Estimates from a network trained on simulations for materials that may not exist.

CaGeNa2O4 (space group I-42m) was studied in ML-DFT-r2SCAN, where its shear modulus equals 28.6 GPa.

BaLaO6SrW (space group P-1) was studied in ML-r²SCAN+U, where its shear modulus equals 47.8 GPa.

Mg5Nb4Si7Y6 (space group Immm) was studied in ML-DFT-PBEsol, where its estimated band gap equals 0.00 eV.

Within ML-r²SCAN+rVV10, CaBaF4 (space group Cccm) is found to have a shear modulus of 28.5 GPa.

Be4S3Te (space group R3m) was studied in ML-r²SCAN+rVV10 (remark: without LO-TO splitting), where its highest optical phonon frequency at Γ equals 668 1/cm.

Within ML-DFT-r2SCAN, the amorphous HfO2–PtRu interface (remark: a learned potential made the glass; this method failed a lab check) is found to have a Φ_m,eff of 4.79 eV.

Within ML-r²SCAN with HSE06 band edges, Mn substituting for Sn (MnSn) in chalcopyrite BeP2Sn (remark: further charges may be stable) is found to have an acceptor ionization energy (-/0) of 0.50 eV.

The (10-10) surface of Fe9Ni2Ga (space group P-3m1) was studied in ML-DFT-r2SCAN, where its ΔE_H2O* (r2SCAN) equals -0.58 eV.

Within ML-DFT-HSE06, Sb substituting for Ge (SbGe) in melilite-type Ba2Ge2MgO7 (remark: further charges may be stable) is found to have an acceptor ionization energy (-/0) of 3.94 eV.

Within ML-DFT-r2SCAN, CeFeMnSc6 (space group Imm2) is found to have a K_0 of 57 GPa.

Within ML-r²SCAN+rVV10, the (110) surface of Cd5Co2Te4Se4 (space group Pna21) is found to have a VBM depth below vacuum of 5.38 eV.

CaGe2O6Zn (space group C2/c) was studied in ML-DFT-r2SCAN (remark: without LO-TO splitting), where its highest optical phonon frequency at Γ equals 849 1/cm.

Within ML-r²SCAN with HSE06 band edges, LaGe on ZnO(000-1) (remark: this method failed a lab check) is found to have an electron Schottky barrier of -0.03 eV.

Be2H8LiSm (space group P-3) was studied in ML-DFT-r2SCAN, where its electron effective mass equals 1.18 m_e.

Within ML-r²SCAN+rVV10, Tl2Mg2Se5 (space group C2/m) is found to have an estimated band gap of 0.41 eV.

Si22.7Ti10.7O66.7 glass was studied in ML-DFT-r2SCAN (remark: a learned potential made the glass), where its ΔE_form equals -2.94 eV atom⁻¹.